1. Rb2NaAsCl6 (I4/m): ML-r2SCAN+rVV10 m_n* parallel to the (001) plane 0.88 mₑ
2. LaAlWO6 (P312): ML-r²SCAN m_n* parallel to the (001) plane 1.33 mₑ
3. Rb3MoO3Cl3 (R3): ML-r²SCAN m_n* parallel to the (001) plane 6.6 mₑ
4. Cs5(SeO4)3Cl (P63/m): ML-r²SCAN m_n* parallel to the (001) plane 1.02 mₑ
5. AcFeOsO6 (P312): ML-r2SCAN+U m_n* parallel to the (001) plane 2.72 mₑ
6. Ag2TiSiO5 (P4/nmm): ML-r²SCAN m_n* parallel to the (001) plane 0.58 mₑ
7. TlPb2InBr6 (R3): ML-r2SCAN+rVV10 m_n* parallel to the (001) plane 1.48 mₑ
8. K3ZnHg2F9 (P-3m1): ML-r²SCAN m_n* parallel to the (001) plane 0.44 mₑ
9. FrK2H3 (P-3m1): ML-r2SCAN+rVV10 m_n* parallel to the (001) plane 0.47 mₑ
10. KYSe2 (R-3m): ML-r2SCAN+rVV10 m_n* parallel to the (001) plane 0.49 mₑ
11. RaB2H6 (R3m): ML-r2SCAN+rVV10 m_n* parallel to the (001) plane 0.94 mₑ
12. NaNF6 (R-3m): ML-r²SCAN m_n* parallel to the (001) plane 1.51 mₑ
13. RbTl2SbCl6 (R3): ML-r2SCAN+rVV10 m_n* parallel to the (001) plane 1.57 mₑ
14. NaTbTe2 (R-3m): ML-r2SCAN+rVV10 m_n* parallel to the (001) plane 0.39 mₑ
15. HYHgF6 (P3): ML-r²SCAN m_n* parallel to the (001) plane 0.78 mₑ
16. BaMg3S4 (P4/mmm): ML-r2SCAN+rVV10 m_n* parallel to the (001) plane 0.39 mₑ
17. K3Bi3US8 (R-3m): ML-r2SCAN+rVV10 m_n* parallel to the (001) plane 5.5 mₑ
18. Na2HgGeS4 (I-4): ML-r2SCAN+rVV10 m_n* parallel to the (001) plane 0.32 mₑ
19. Na4Sr3As2O12 (R-3c): ML-r²SCAN m_n* parallel to the (001) plane 0.94 mₑ
20. CsNiPS4 (I4/mcm): ML-r2SCAN+rVV10 m_n* parallel to the (001) plane 1.57 mₑ
21. BaPdO3 (P63mc): ML-r²SCAN m_n* parallel to the (001) plane 3.4 mₑ
22. YbZn3P3 (P63/mmc): ML-r²SCAN m_n* parallel to the (001) plane 2.75 mₑ
23. Sr2AgInO4 (P4/mmm): ML-r²SCAN m_n* parallel to the (001) plane 0.40 mₑ
24. K2SnGe3O9 (P63/m): ML-r²SCAN m_n* parallel to the (001) plane 0.41 mₑ